Machine-learning estimates, not calculations

At the surrogate r2SCAN+rVV10 level, a hexagonal Ti2AlC (0001)/cubic PbS (100) junction (remark: this method failed a lab check: work of separation) shows a work of separation of 3.44 J/m².
According to surrogate r2SCAN+rVV10, a tetragonal NbP (001)/cubic InP (110) junction (remark: this method failed a lab check: work of separation) has a work of separation of 2.78 J/m².
At the surrogate r2SCAN+rVV10 level, Co-terminated CoSi (111) covered by Ru (0001) (remark: this method has passed no lab check, and failed one on pairs that react) shows a work of separation of 4.25 J/m².
According to surrogate r2SCAN+rVV10, a cubic RbF (100)/orthorhombic BaZnOS (010) junction has a work of separation of 0.35 J/m².
At the surrogate r2SCAN+rVV10 level, a body-centered cubic Li (100)/orthorhombic HfSi (210) junction shows a work of separation of 1.58 J/m².
According to surrogate r2SCAN+rVV10, Fm-3m PtSn2(110) on Fm-3m MgO(100) (remark: this method failed a lab check: work of separation) has a work of separation of 0.43 J/m².
At the surrogate r2SCAN+rVV10 level, a hexagonal NbN (10-12)/face-centered cubic Pt (100) junction shows a work of separation of 5.49 J/m².
According to surrogate r2SCAN+rVV10, Fm-3m Pt(111) on Fm-3m TbTe(100) has a work of separation of 2.87 J/m².